## Ag2ZnPtO4 (Pc), (010) surface
ML-r²SCAN results
surface energy: 0.97 J/m²

## BaBeAsF (No. 129), (102) surface plane
an ML model of the study of adsorption in HSE06 (starting from r2SCAN's structures) results
HSE06 ΔE_ads(H): 0.96 eV

## S₁₆Sb₄Se₈₀ glass
ML-r2SCAN+rVV10 results
remark: a learned potential made the glass
ρ: 3.96 g/cc

## ZnTe₂ (No. 58)
ML-HSEsol results
remark: without LO-TO splitting
highest phonon wavenumber at q = 0 (without LO–TO splitting): 194 cm^-1